ML estimates for real and hypothetical materials:

Na2CeAcSe4 (P2/m) by ML-r2SCAN+rVV10 → electron effective mass m* 19 mₑ